Every entry in this file is a machine-learned estimate of what the listed functional would return, not a calculated or measured result. Some random noise has been added.

For a system consisting of a single Fe interstitial and one Au atom in place of a host B atom on neighbouring sites in zinc-blende BAs (remark: all defects neutral), the ML-estimated HSE06 binding energy is 1.92 eV.
Applied to the Zn_i defect attached to a dopant-vacancy complex of composition N3V in silicon (remark: all defects neutral), ML-estimated HSE06 gives the stepwise interstitial binding energy as 2.69 eV.
Applied to an interstitial Zn atom and Pd occupying one Si site side by side in silicon, ML-estimated HSE06 gives the defect binding energy (pair and separate parts all uncharged, positive means bound) as 2.0 eV.
Estimated interfacial work of separation (both surfaces relaxed, impurity retained by the one that binds it more strongly) for CuAu(101) bonded to anti-CdI2-type Nb2C(01-11) with an amount of Cl equivalent to 0.38 ML in between (remark: this method has passed no lab check, and failed one on pairs that react) (ML-estimated r2SCAN+rVV10): about 0.3 J/m2.
The ML-estimated r2SCAN+rVV10 value of the interfacial work of separation (both surfaces relaxed, impurity retained by the one that binds it more strongly) for the Ce(111)/ZrC(001) (rock salt structure) boundary decorated with a sheet density of 1.8e14 N atoms per cm² (remark: this method has passed no lab check, and failed one on pairs that react) is about 2.3 J/m2.
Note on an interface between Be and Si(110) containing an interstitial Cu atom (remark: an idealized interface): dopant segregation energy (best interface site relative to the semiconductor interior, negative if the interface is preferred) with ML-estimated r2SCAN is -1.3 eV.
